{"compound": "bilayer Sn2PSe2", "method": "ML-r²SCAN+rVV10", "remark": "this method failed a lab check", "work of separation [J/m²]": 0.339}
{"compound": "2L-CrS3", "method": "ML-r²SCAN+rVV10", "remark": "this method failed a lab check", "work of separation [J/m²]": 0.326}
{"compound": "bilayer CrI3", "method": "ML-r²SCAN+rVV10", "remark": "this method failed a lab check", "work of separation [J/m²]": 0.212}
{"compound": "2L-La2TiI2", "method": "ML-r²SCAN+rVV10", "remark": "this method failed a lab check", "work of separation [J/m²]": 0.257}
{"compound": "2L-BiSe2", "method": "ML-r²SCAN+rVV10", "remark": "this method failed a lab check", "work of separation [J/m²]": 0.338}
{"compound": "bilayer NiS2", "method": "ML-r²SCAN+rVV10", "remark": "this method failed a lab check", "work of separation [J/m²]": 0.448}
{"compound": "2L-V2NiTe4", "method": "ML-r²SCAN+rVV10", "remark": "this method failed a lab check", "work of separation [J/m²]": 0.378}
{"compound": "2L-TaFeSe2", "method": "ML-r²SCAN+rVV10", "remark": "this method failed a lab check", "work of separation [J/m²]": 0.346}
{"compound": "bilayer Bi", "method": "ML-r²SCAN+rVV10", "remark": "this method failed a lab check", "work of separation [J/m²]": 0.374}
{"compound": "2L-MgAc2Se4", "method": "ML-r²SCAN+rVV10", "remark": "this method failed a lab check", "work of separation [J/m²]": 0.327}
{"compound": "2L-HfAg2Br6", "method": "ML-r²SCAN+rVV10", "remark": "this method failed a lab check", "work of separation [J/m²]": 0.232}
{"compound": "2L-ScPSe4", "method": "ML-r²SCAN+rVV10", "remark": "this method failed a lab check", "work of separation [J/m²]": 0.249}
{"compound": "2L-Na2Pd(OH)6", "method": "ML-r²SCAN+rVV10", "remark": "this method failed a lab check", "work of separation [J/m²]": 0.602}
{"compound": "2L-Zr2SiBiTe2", "method": "ML-r²SCAN+rVV10", "remark": "this method failed a lab check", "work of separation [J/m²]": 0.419}
{"compound": "2L-FePS3", "method": "ML-r²SCAN+rVV10", "remark": "this method failed a lab check", "work of separation [J/m²]": 0.269}
{"compound": "2L-ZnGa2Se4", "method": "ML-r²SCAN+rVV10", "remark": "this method failed a lab check", "work of separation [J/m²]": 0.302}
{"compound": "bilayer TaCd2Se3", "method": "ML-r²SCAN+rVV10", "remark": "this method failed a lab check", "work of separation [J/m²]": 0.329}
{"compound": "2L-Mg3Ge4O10(OH)2", "method": "ML-r²SCAN+rVV10", "remark": "this method failed a lab check", "work of separation [J/m²]": 0.316}
{"compound": "bilayer TaRhS4", "method": "ML-r²SCAN+rVV10", "remark": "this method failed a lab check", "work of separation [J/m²]": 0.332}
{"compound": "2L-TaZrTe3", "method": "ML-r²SCAN+rVV10", "remark": "this method failed a lab check", "work of separation [J/m²]": 0.360}
{"compound": "2L-CaBr2", "method": "ML-r²SCAN+rVV10", "remark": "this method failed a lab check", "work of separation [J/m²]": 0.173}
{"compound": "2L-HfTeS", "method": "ML-r²SCAN+rVV10", "remark": "this method failed a lab check", "work of separation [J/m²]": 0.278}
{"compound": "2L-Cu2As4Se3Cl2", "method": "ML-r²SCAN+rVV10", "remark": "this method failed a lab check", "work of separation [J/m²]": 0.334}
{"compound": "2L-VOsTe4", "method": "ML-r²SCAN+rVV10", "remark": "this method failed a lab check", "work of separation [J/m²]": 0.373}